{"compound": "interface between LaCu₂ and gallium antimonide (001)", "method": "ML-r2SCAN with HSE06 band edges", "remark": "this method failed a lab check", "φ_Bn [eV]": 0.1}
{"compound": "TlIO4", "space_group": "I41/a", "system": "O vacancy", "method": "ML-DFT-HSE06", "remark": "further charges may be stable", "(+/0) CTL above the VBM [eV]": 0.9}
{"compound": "BaIn2O4", "space_group": "P21/m", "system": "K on Ba's site, in the growth that favours it most", "method": "ML-r2SCAN with HSE06 band edges", "remark": "further charges may be stable", "formation energy (E_F = E_g/2) [eV]": 0.5}
{"compound": "monoclinic Ni₉Al₂Si", "space_group": "C2/m, no. 12", "method": "ML-DFT-r2SCAN", "shear modulus of elasticity [GPa]": 96}
{"compound": "trigonal TbCuTe₂", "space_group": "P3m1, no. 156", "method": "ML-DFT-r2SCAN", "shear modulus of elasticity [GPa]": 25}
{"compound": "V2Ni9Si", "space_group": "P4/mmm", "method": "ML-DFT-r2SCAN", "estimated E_gap [eV]": 0.0}
{"compound": "orthorhombic Y₃NTe₃", "space_group": "Pnma, no. 62", "method": "ML-DFT-HSE06", "estimated E_gap [eV]": 1.3}
{"compound": "tetragonal ordered Mg₀.₅Cd₀.₅Te", "space_group": "P4̄m2, no. 115", "system": "Bi incorporated on the Te sublattice", "method": "an ML model of the study of a defect (r2SCAN+rVV10, against HSE06's band edges)", "remark": "further charges may be stable", "defect formation energy at mid-gap under the most favorable growth conditions [eV]": 1.3}